# Properties predicted by machine learning for known or invented materials

At the ML-r2SCAN+rVV10 with HSE06 band edges level, ZrMo2(111) on ferroelectric orthorhombic HfO2(210) (remark: this method failed a lab check) shows an electron barrier of 1.60 eV.
According to ML-DFT (r2SCAN), Na8Tl3Ta2O6F9 [C2/c, No. 15] has an electronic permittivity by r2SCAN of 3.01.
At the ML-DFT (r2SCAN) level, W11Au4 [P-1] shows a shear modulus of 102 GPa.
At the ML-DFT (r2SCAN) level, HfTi24Si6Sb4 [Immm, No. 71] shows a plasma frequency of 1.75 eV.
At the ML-DFT (r2SCAN) level, Hf5Mn4CoMo7W [P4/mmm, No. 123] shows a predicted band gap of 0.00 eV.
At the ML-r2SCAN with HSE06 band edges level, the As_Se defect in YCuOSe [P4/nmm, No. 129] (at the allowed chemical potentials that minimize its formation energy) (remark: further charges may be stable) shows a formation energy with Fermi level in mid gap of 0.88 eV.
At the ML-r2SCAN+rVV10 level, a (010)-oriented Mg3O2S surface [Cc, No. 9] shows an ionization energy of 5.63 eV.
At the ML-DFT (r2SCAN) level, BF2 [Pnma, No. 62] shows a bulk modulus of 10.4 GPa.
According to ML-DFT (r2SCAN), the (011) surface of Ta7In5 [Cmmm] has a surface energy of 1.70 J/m².
At the ML-r2SCAN+rVV10 with HSE06 band edges level, Bi(0001) on ZrO2(101) (tetragonal zirconia structure) shows an electron barrier of 1.68 eV.
At the ML-DFT (r2SCAN) level, Ti2MoGa3 [P2/m] shows a bulk modulus of 141 GPa.
According to ML-r2SCAN+rVV10, FeP2(010) grown on IrO2(100) (remark: this method failed a lab check) has a work of separation of 3.08 J/m².
According to ML-r2SCAN+rVV10, a-Ge9Sb27Se3Te61 (remark: a learned potential made the glass) has a Young's modulus of 21.1 GPa.
According to ML-DFT (r2SCAN), the (010) surface of CaB2H8 [Pmna] has a surface energy of 0.14 J/m².
At the ML-r2SCAN+rVV10 level, Cu(100) grown on SiS2(010) (remark: this method failed a lab check) shows a work of separation of 0.56 J/m².
According to an ML model of a dielectric-dependent hybrid with spin–orbit coupling, the KTaO3/Sr0.5Ca0.5Zr0.75Ti0.25O3 heterojunction on a (001) BaSnO3 substrate (remark: this method failed a lab check) has an electron barrier from the first layer into the second of 0.87 eV.
At the ML-hybrid DFT (HSE06) level, a (010)-oriented MgGe3PtSe2S10 surface [P-1, No. 2] (from the bulk band edges) shows an ionization energy of 6.59 eV.
At the ML-hybrid DFT (HSE06) level, Ba2SrSi4 [P42/mnm] shows a formation energy of -0.39 eV per atom.
At the ML-r2SCAN+rVV10 with HSE06 band edges level, the Co(0001)–BaF2(110) interface shows an electron barrier of 3.56 eV.
At the ML-r2SCAN with HSE06 band edges level, the Nb4N5–β-Ga2O3(-201) interface (remark: this method failed a lab check) shows an electron barrier of 0.03 eV.
According to ML-r2SCAN+rVV10, Sr2GaSbSe5 [P1] has an electron effective mass of 0.50 electron masses.
According to ML-DFT (r2SCAN), amorphous HfO2 with a crystalline Hf3Ru overlayer, interfacial oxygen 4.5 nm⁻² (remark: a learned potential made the glass) has a unrelaxed work of separation of 3.79 J/m².
According to ML-DFT (PBEsol), LiSc2Co2Rh4AlSn2 [I4/mmm, No. 139] has a shear modulus of 77 GPa.
At the ML-DFT (r2SCAN) level, Sc5W4Ru [P4/mmm, No. 123] shows a plasma frequency of 4.92 eV.